Rough figures, taken from calculations and perturbed at random.

Note that the approximate DFT (r2SCAN) barrier to migration along the (0 0 1) plane for diffusion of interstitial hafnium in rhombohedral YOF (q=+4) (remark: r2SCAN's barrier changed by +0.34 eV from the smaller supercell to the larger, so it may not be converged in the cell's size; In r2SCAN the search met a form with two or more host atoms on other elements' sites, 3.1 eV under the path's top; The lowest form's or the saddle's largest moves, in the smaller cell and then in HSE06, add up to over 0.8 Å, so HSE06's value is less sure) is 3.23 eV.
For diffusion of interstitial tin in zinc-blende ZnS (q=+2) (remark: In r2SCAN a form with the displaced host atom further from the guest, or the host further rearranged, lies up to 0.2 eV below the lowest compact form), the E_mig for 3D diffusion expected from approximate hybrid DFT (HSE06) is 0.3 eV.
What does approximate DFT (r2SCAN) give for the E_mig for 3D diffusion of diffusion of interstitial gold in zinc-blende BAs (q=+1)? about 0.54 eV.
Entry for diffusion of interstitial chromium in orthorhombic YF3 (q=+3, unpaired electrons: 3) (remark: The lowest form's or the saddle's largest moves, in the smaller cell and then in HSE06, add up to over 0.8 Å, so HSE06's value is less sure): approximate DFT (r2SCAN) migration energy barrier along the [0 1 0] direction = about 2.74 eV.
Result for diffusion of interstitial oxygen in diamond-cubic Si (q=0) (remark: At the highest saddle the closed shell isn't the lowest electronic state), approximate DFT (r2SCAN) level, E_mig for 3D diffusion: about 3.12 eV.
At the approximate hybrid DFT (HSE06) level, the E_mig for 3D diffusion for diffusion of interstitial germanium in cuprite Cu2O (q=0) (remark: The lowest form's or the saddle's largest moves, in the smaller cell and then in HSE06, add up to over 0.8 Å, so HSE06's value is less sure) is 0.71 eV.
For a system consisting of Pt migration by the interstitial mechanism in La2O3 (P-3m1, hexagonal, charge 0), the approximate DFT (r2SCAN) barrier to migration along the (0 0 1) plane is about 1.05 eV.
The table lists the approximate hybrid DFT (HSE06) E_mig for 3D diffusion for migration of the Sc_Ga–Vac_Ga pair in zinc-blende GaAs (q=-3) as about 2.32 eV.
According to approximate DFT (r2SCAN), the barrier to migration along the (0 0 1) plane for F migration by the interstitial mechanism in TiO2 (I41/amd, anatase, charge +1) (remark: At the highest saddle the closed shell isn't the lowest electronic state) equals about 3.04 eV.
[approximate DFT (r2SCAN)] The migration energy barrier along the [0 1 0] direction for S migration by the interstitial mechanism in Al2O3 (C2/m, θ-phase, charge 0) is 0.1 eV.
Approximate hybrid DFT (HSE06) puts the migration energy barrier along the [0 0 1] direction for diffusion of interstitial gold in rutile GeO2 (q=+3) at about 1.15 eV.
